Estimates, from a fitted model

For each compound: ML-estimated lattice constant a [nm]; ML-estimated volume per atom [Å^3]; ML-estimated bulk modulus [GPa]; ML-estimated enthalpy of formation from the elements [eV/atom]
ErGe2Rh2 (No. 164): 0.4103 17.07 142 -0.89
Na0.95SbAg0.05Au3Cl6 (No. 167): 1.213 25.5 20.3 -0.73
La0.97Tb0.03ZnSbO (No. 129): 0.4225 21.2 68 -1.89
Zn0.84Rh0.18In0.147Au0.833 (P4/mmm): 0.4821 16.08 124 -0.27
CoYbSb (P63mc): 0.5238 20.0 90 -0.70
B2 HoCd: 0.3681 25.3 62 -0.41
Cd2W2N7 (No. 227): 0.851 13.27 127 0.05
Ba2FeSbO6 (No. 225): 0.769 13.37 161 -2.45
Ba2TaTbO6 (No. 87): 0.657 15.22 151 -3.49
Ti0.21Sn0.79PbO3 (P4mm): 0.4281 13.73 105 -1.80
CeOsSn3 (No. 107): 0.5202 23.6 89 -0.47
SmSeAl3 (No. 139): 0.4418 20.8 72 -0.79
Yb2PbPd2 (P42/mnm): 0.752 22.2 77 -0.81
Bi0.98La0.02AlO3 (No. 161): 0.5419 11.29 135 -2.36
In7Ni16Pt6 (No. 225): 0.5341 13.78 170 -0.25
Co3GaSb2 (No. 194): 0.4795 15.96 117 -0.18
Rb2FeCoC6N6 (Fm-3m): 0.942 16.19 51 -0.15
Mg0.88Cd0.12Te (F-43m): 0.650 32.9 39.5 -1.00
ZrNiGa (No. 194): 0.651 15.72 149 -0.69
KGaGe (No. 129): 0.4298 26.9 32.6 -0.27
Sc9Al3Te2 (No. 164): 0.683 22.3 69 -0.70
SrHf4Cu3S12 (No. 204): 0.948 20.2 83 -1.46
Ta4InS8 (P-421m): 0.843 20.0 80 -1.12
AgMgCl3 (No. 221): 0.4620 21.5 37.6 -1.58
CuOPTb (No. 129): 0.3765 14.80 125 -2.00
LiCr0.18Mn1.82O4 (No. 227): 0.857 10.10 121 -2.10
K4In2Au7 (No. 166): 0.782 26.0 37.6 -0.32
YbZn2S2 (No. 164): 0.3994 20.1 67 -1.33
Rb2.85Cs0.15ZrF7 (No. 127): 0.888 18.86 25.9 -3.55
K0.92Tl0.08CeTeSe (No. 166): 0.4834 34.3 31.5 -1.79
NaVWO6 (No. 227): 0.817 13.29 62 -2.28
BaCu2SnTe4 (No. 82): 0.798 30.9 34.0 -0.63